{"formula": "amorphous Ti53Y47 oxynitride with 11% N", "xc": "ML-r2SCAN meta-GGA", "remark": "a learned potential made the glass", "energy of formation [eV/atom]": -3.00}
{"formula": "SiAlTiOx glass (Si:Al:Ti = 89:9:2)", "xc": "ML-r2SCAN meta-GGA", "remark": "a learned potential made the glass", "energy of formation [eV/atom]": -2.93}
{"formula": "Ge–As–Te–Se glass (23 at.% Ge, 38 at.% As, 6 at.% Te and 33 at.% Se)", "xc": "ML-r²SCAN+D3", "remark": "a learned potential made the glass", "energy of formation [eV/atom]": -0.01}
{"formula": "Al–Ge–As–Se–S glass (6 at.% Al, 9 at.% Ge, 4 at.% As, 55 at.% Se and 26 at.% S)", "xc": "ML-r²SCAN+D3", "remark": "a learned potential made the glass", "energy of formation [eV/atom]": -0.12}
{"formula": "Ge–As glass (72 at.% Ge and 28 at.% As)", "xc": "ML-r²SCAN+D3", "remark": "a learned potential made the glass", "energy of formation [eV/atom]": -0.08}
{"formula": "amorphous Al64Ga36 oxynitride with 35% N", "xc": "ML-r2SCAN meta-GGA", "remark": "a learned potential made the glass", "energy of formation [eV/atom]": -2.15}
{"formula": "YSiMgOx glass (Y:Si:Mg = 44:38:18)", "xc": "ML-r2SCAN meta-GGA", "remark": "a learned potential made the glass", "energy of formation [eV/atom]": -3.35}
{"formula": "AlMgSiScOx glass (Al:Mg:Si:Sc = 37:26:21:16)", "xc": "ML-r2SCAN meta-GGA", "remark": "a learned potential made the glass", "energy of formation [eV/atom]": -3.13}
{"formula": "GeScOx glass (Ge:Sc = 85:15)", "xc": "ML-r2SCAN meta-GGA", "remark": "a learned potential made the glass", "energy of formation [eV/atom]": -2.26}
{"formula": "Ge–Si–As–Te–Se glass (21 at.% Ge, 13 at.% Si, 36 at.% As, 24 at.% Te and 6 at.% Se)", "xc": "ML-r²SCAN+D3", "remark": "a learned potential made the glass", "energy of formation [eV/atom]": 0.05}
{"formula": "amorphous Y46Ti36La18 oxide", "xc": "ML-r2SCAN meta-GGA", "remark": "a learned potential made the glass", "energy of formation [eV/atom]": -3.37}
{"formula": "Al-Si-O-N glass (cation ratio Al:Si = 71:29, N/(N+O) = 0.27)", "xc": "ML-r2SCAN meta-GGA", "remark": "a learned potential made the glass", "energy of formation [eV/atom]": -2.49}
{"formula": "TeAlLaOx glass (Te:Al:La = 70:20:10)", "xc": "ML-r2SCAN meta-GGA", "remark": "a learned potential made the glass", "energy of formation [eV/atom]": -1.94}
{"formula": "As–Te–Se glass (33 at.% As, 58 at.% Te and 9 at.% Se)", "xc": "ML-r²SCAN+D3", "remark": "a learned potential made the glass", "energy of formation [eV/atom]": 0.10}
{"formula": "Ge–Si–Te–Se glass (41 at.% Ge, 17 at.% Si, 17 at.% Te and 25 at.% Se)", "xc": "ML-r²SCAN+D3", "remark": "a learned potential made the glass", "energy of formation [eV/atom]": -0.02}
{"formula": "SiKTaOx glass (Si:K:Ta = 39:32:29)", "xc": "ML-r2SCAN meta-GGA", "remark": "a learned potential made the glass", "energy of formation [eV/atom]": -2.88}